Estimated by a model fitted to DFT

At the ML-HSE06 level, the Ag_Ga-Sc_Ga pair in crystalline InGaZnO4, with Ga and Zn ordered in rows (remark: shallow levels aren't counted) shows a -1/-2 ionization level above the VBM of 1.48 eV. At the ML-HSE06 level, a vacant N site as a nearest neighbour of substitutional W on the Al site in wurtzite AlN (remark: shallow levels aren't counted) shows a thermodynamic +3/+2 level above the valence band of 1.56 eV. According to ML-estimated HSE06, interstitial C next to interstitial Na in diamond cubic Si [Fd-3m] (remark: shallow levels aren't counted) has an energy of the +1/0 transition above the valence band top of 0.59 eV. At the ML-HSE06 level, Al on Hf's site next to Sr on Hf's site in HfO2 [Pca21] (remark: shallow levels aren't counted) shows a transition level above valence band (0/-1) of 0.97 eV. According to ML-predicted HSE06, a C atom occupying an O site paired with P on the O site in β-Ga2O3 (remark: shallow levels aren't counted) has a transition level for +3/+1 relative to the VBM of 2.36 eV. According to ML-predicted HSE06, Zn replacing a Si atom beside S in place of one O atom in α-quartz SiO2 (remark: shallow levels aren't counted) has a E(-1/-2) − E_VBM of 4.3 eV. According to estimated HSE06, the 1NN complex of the F-on-C substitution with the Re-on-Si substitution in 4H-SiC (remark: shallow levels aren't counted) has a 0/-1 thermodynamic level (from VBM) of 2.46 eV. At the ML-HSE06 level, the nearest-neighbour configuration of the Mn-on-Al substitution and one Ta atom in place of a host Al atom in α-Al2O3 [R-3c] (remark: shallow levels aren't counted) shows a ε(-1/-2) above the valence band maximum of 7.3 eV. At the surrogate HSE06 level, Cl on O's site next to Zn on Y's site in bixbyite Y2O3 (remark: shallow levels aren't counted) shows a +4/+2 level relative to the VBM of 0.33 eV. At the ML-predicted HSE06 level, a complex of Nb on the Ga site and substitutional Sr on the Ga sublattice in zinc-blende GaSb (remark: shallow levels aren't counted) shows a 0/-1 level, VBM-referenced of 0.06 eV. At the ML-predicted HSE06 level, germanium replacing a gallium atom paired with a Ni_Ga substitution in wurtzite GaN (remark: shallow levels aren't counted) shows a +1/0 charge-state transition energy above the VBM of 0.5 eV. At the surrogate HSE06 level, the Ta_Al-Ta_La pair in rhombohedral LaAlO3 (remark: shallow levels aren't counted) shows a 0/-1 ionization level above the VBM of 4.94 eV. According to ML-estimated HSE06, interstitial F next to interstitial N in diamond (remark: shallow levels aren't counted) has a transition level above valence band (0/-1) of 3.03 eV. At the ML-predicted HSE06 level, yttrium substituting for zirconium next to zinc at a zirconium site in monoclinic ZrO2 [P21/c] (remark: shallow levels aren't counted) shows a -1/-3 level relative to the VBM of 1.67 eV. According to ML-HSE06, one Cu atom in an interstitial position next to the Ti interstitial in anatase TiO2 (remark: shallow levels aren't counted) has a +2/+1 ionization level above the VBM of 3.62 eV. According to surrogate HSE06, Ga on Hf's site next to interstitial F in HfZrO4 [Pc] (an ordered alloy) (remark: shallow levels aren't counted) has a transition level above valence band (0/-2) of 1.58 eV. At the estimated HSE06 level, a complex of a K_Hf substitution and a H atom at an interstitial site in hafnon (HfSiO4) (remark: shallow levels aren't counted) shows a transition level above valence band (0/-1) of 1.51 eV. According to ML-estimated HSE06, the As_O-In_Mg complex in rock-salt MgO (remark: shallow levels aren't counted) has a thermodynamic charge transition level (+3/+2) from the valence band of 0.72 eV. At the surrogate HSE06 level, substitutional Sn on the Si site and an interstitial Na atom on neighbouring sites in zircon, ZrSiO4 (remark: shallow levels aren't counted) shows a ε(+1/-1) − E_V of 5.09 eV. At the ML-HSE06 level, the Re_Mo-Cr_i pair in 2H-MoS2 [P63/mmc] (remark: shallow levels aren't counted) shows a transition level for +3/+2 relative to the VBM of 0 eV. At the ML-predicted HSE06 level, one N atom in place of a host O atom directly beside the Na-on-La substitution in hexagonal La2O3 (remark: shallow levels aren't counted) shows a transition level above valence band (+5/+3) of 0.94 eV. According to ML-predicted HSE06, a single In atom replacing O adjacent to one Cl atom in place of a host O atom in bixbyite In2O3 (remark: shallow levels aren't counted) has a +1/0 level, VBM-referenced of 1.91 eV. At the ML-predicted HSE06 level, a nearest-neighbor pair of interstitial H and interstitial Fe in wurtzite ZnO [P63mc] (remark: shallow levels aren't counted) shows a +3/+2 thermodynamic level (from VBM) of 0.84 eV. At the ML-predicted HSE06 level, a single P atom replacing In in the first coordination shell of interstitial Cl in zinc-blende InP (remark: shallow levels aren't counted) shows a ε(+1/0) above the valence band maximum of 1.11 eV. According to estimated HSE06, the nearest-neighbour pair of Si on the Ge sublattice and the Sn-on-Ge substitution in hexagonal GeO2 (remark: shallow levels aren't counted) has an energy of the +1/0 transition above the valence band top of 0.23 eV.